# Machine-learning estimates for real and hypothetical materials (not simulated directly)

We ran ML-r2SCAN on SrPd3AgAu (space group P-6m2) and found that its plasma frequency is 4.3 eV.

When Bi3Pd8Pt2Rh (space group R3) is calculated with ML-r2SCAN, the plasma frequency is 2.8 eV.

We ran ML-r2SCAN+rVV10 on Ta2NiO4 (space group P-3m1) and found that its plasma frequency is 2.3 eV.

We ran ML-r2SCAN on Mg2MoNi9 (space group R3m) and found that its plasma frequency is 2.4 eV.

When Li4CoGa2 (space group R-3m) is calculated with ML-r2SCAN, the plasma frequency is 3.7 eV.

When AsRhAl (space group Pnma) is calculated with ML-r2SCAN, the plasma frequency is 3.8 eV.

We ran ML-r2SCAN, from the Fermi surface on Ba3In4Sn2 (space group C2/m) and found that its average unscreened plasma frequency is 1.9 eV.

When Sc3CrGaPd3Se3 (space group P-42m) is calculated with ML-r2SCAN+rVV10, the plasma frequency is 2.5 eV.

When La6BiSe2S3 (space group C2/m) is calculated with ML-r2SCAN+rVV10, the plasma frequency is 2.9 eV.

We ran ML-r2SCAN on Ca5Ru2Pt2 (space group Cmce) and found that its plasma frequency is 2.3 eV.

We ran ML-r2SCAN on LiScIrAs (space group F-43m) and found that its plasma frequency is 1.8 eV.

We ran ML-r2SCAN on In2Zn2Ge (space group C2/c) and found that its plasma frequency is 6.2 eV.

When LaIr2Sb2 (space group P4/nmm) is calculated with ML-r2SCAN, the plasma frequency is 3.6 eV.

When Zr5Ge3 (space group I4/mcm) is calculated with ML-r2SCAN, the plasma frequency is 2.6 eV.

We ran ML-r2SCAN on Ca2ZnB10 (space group P2_1/m) and found that its plasma frequency is 2.1 eV.

We ran ML-r2SCAN on Ti4CoIr (space group Cmmm) and found that its plasma frequency is 3.5 eV.